Estimated by a model fitted to DFT

the RhSi(100)/Zr9S2(001) interface was studied in ML-r2SCAN+rVV10, where its work of separation per unit area equals 4.06 J m-2.